Properties predicted by machine learning for real and hypothetical materials (not calculations):

Formula, Functional, Remark, Work of separation [J/m²]
P-6m2 WN(0001) with an Immm Ti3B4(001) overlayer, ML-r²SCAN+rVV10, this method failed a lab check, 5.4
P42/mnm GeO2(110) with a R-3c Ba3W2O9(01-12) overlayer, ML-r²SCAN+rVV10, this method failed a lab check, 1.0